Predictions of a model fitted to DFT:

PtHfO4 [No. 31], Hf on the O site (Hf_{O}) by ML-HSE06 (remark: further charges may be stable) => acceptor level (0/-) below Ec 0.70 eV
Li2MgGeO4 [No. 82], Se-for-O substitution (Se_{O}) by ML-DD-RSH-CAM (remark: further charges may be stable) => acceptor level (0/-) below Ec 0.55 eV
CaHfO3 [Pnma], Er on Hf's site by ML-r2SCAN with HSE06 band edges (remark: further charges may be stable; 4f levels left out) => acceptor level (0/-) below Ec 5.33 eV
Ba3GaN3 [No. 176], Ba on the Ga site (Ba_{Ga}) by ML-r2SCAN with HSE06 band edges (remark: further charges may be stable) => acceptor level (0/-) below Ec 0.30 eV
Ba3CaSi2 [No. 72], K-for-Ba substitution (K_{Ba}) by ML-r2SCAN with HSE06 band edges (remark: further charges may be stable) => acceptor level (0/-) below Ec 0.32 eV
Ca26CuF54 [No. 71], Cu on the Ca site (Cu_{Ca}) by ML-r2SCAN with HSE06 band edges (remark: further charges may be stable) => acceptor level (0/-) below Ec 1.94 eV
Mg2Zn3SeS4 [No. 119], Li-for-Zn substitution (Li_{Zn}) by ML-r2SCAN with HSE06 band edges (remark: further charges may be stable) => acceptor level (0/-) below Ec 2.90 eV
ScInSe2 [No. 160], Se on the In site (Se_{In}) by ML-HSE06 (remark: further charges may be stable) => acceptor level (0/-) below Ec 0.39 eV
SrLaAsSe [No. 160], Eu-for-La substitution (Eu_{La}) by ML-r2SCAN+rVV10 with HSE06 band edges (remark: further charges may be stable) => acceptor level (0/-) below Ec 0.70 eV
CuGa2AsTe2 [I-4m2], C on As's site by ML-r2SCAN+rVV10 with HSE06 band edges (remark: further charges may be stable) => acceptor level (0/-) below Ec 0.93 eV
Sb2(SO4)3 [No. 14], Si-for-Sb substitution (Si_{Sb}) by ML-HSE06 (remark: further charges may be stable) => acceptor level (0/-) below Ec 2.51 eV
ZrTiO4 [P2/c], Fe on Zr's site by ML-r2SCAN with HSE06 band edges (remark: further charges may be stable) => acceptor level (0/-) below Ec 3.71 eV
SbAlSeS [P3m1], Se vacancy by ML-r2SCAN with HSE06 band edges (remark: further charges may be stable) => acceptor level (0/-) below Ec 0.28 eV
NaYTe4O10 [P42/nbc], interstitial H by ML-HSE06 (remark: further charges may be stable) => acceptor level (0/-) below Ec 1.22 eV
GaBr5 [I4/m], interstitial Br by ML-r2SCAN+rVV10 with HSE06 band edges (remark: further charges may be stable) => acceptor level (0/-) below Ec 1.52 eV
HgZn3Se4 [No. 31], Li-for-Zn substitution (Li_{Zn}) by ML-r2SCAN+rVV10 with HSE06 band edges (remark: further charges may be stable) => acceptor level (0/-) below Ec 1.66 eV
TlAlGeSe3 [P21/m], Se on Ge's site by ML-r2SCAN with HSE06 band edges (remark: further charges may be stable) => acceptor level (0/-) below Ec 0.70 eV
Ca3SeO6 [No. 148], Se vacancy (V_{Se}) by ML-r2SCAN with HSE06 band edges (remark: further charges may be stable) => acceptor level (0/-) below Ec 2.54 eV
ZnBe15O16 [No. 156], Li-for-Zn substitution (Li_{Zn}) by ML-HSE06 (remark: further charges may be stable) => acceptor level (0/-) below Ec 6.21 eV
Zn4Se3S [R3m], N on S's site by ML-HSE06 (remark: further charges may be stable) => acceptor level (0/-) below Ec 2.39 eV
YAl7N8 [No. 8], C-for-N substitution (C_{N}) by ML-HSE06 (remark: further charges may be stable) => acceptor level (0/-) below Ec 3.02 eV
Ba2ZrTiS6 [No. 225], N-for-S substitution (N_{S}) by ML-HSE06 (remark: further charges may be stable) => acceptor level (0/-) below Ec 0.70 eV
Na3Tm2InSe6 [No. 12], Mn-for-In substitution (Mn_{In}) by ML-HSE06 (remark: further charges may be stable; 4f levels left out) => acceptor level (0/-) below Ec 1.47 eV
Cd4ZnTe5 [No. 160], Li-for-Zn substitution (Li_{Zn}) by ML-HSE06 (remark: further charges may be stable) => acceptor level (0/-) below Ec 1.52 eV
BaAs2O6 [No. 162], As vacancy (V_{As}) by ML-r2SCAN with HSE06 band edges (remark: further charges may be stable) => acceptor level (0/-) below Ec 2.76 eV
BaGa(BO3)F2 [No. 190], Ga vacancy (V_{Ga}) by ML-r2SCAN with HSE06 band edges (remark: further charges may be stable) => acceptor level (0/-) below Ec 5.34 eV
CdSiAsP [No. 9], Al-for-Si substitution (Al_{Si}) by ML-r2SCAN with HSE06 band edges (remark: further charges may be stable) => acceptor level (0/-) below Ec 1.77 eV
MgCdZn2Te4 [I-42m], Li on Zn's site by ML-r2SCAN+rVV10 with HSE06 band edges (remark: further charges may be stable) => acceptor level (0/-) below Ec 2.18 eV
Sr2Pt3O8 [No. 166], N-for-O substitution (N_{O}) by ML-HSE06 (remark: further charges may be stable) => acceptor level (0/-) below Ec 1.17 eV
Li2ZnSi3Pd2S10 [Pmn21], Li vacancy by ML-DD-RSH-CAM (remark: further charges may be stable) => acceptor level (0/-) below Ec 2.27 eV
MgTe2 [No. 205], Sb-for-Te substitution (Sb_{Te}) by ML-r2SCAN+rVV10 with HSE06 band edges (remark: further charges may be stable) => acceptor level (0/-) below Ec 1.32 eV
Al7GaP8 [No. 216], P vacancy (V_{P}) by ML-DD-RSH-CAM (remark: further charges may be stable) => acceptor level (0/-) below Ec 0.47 eV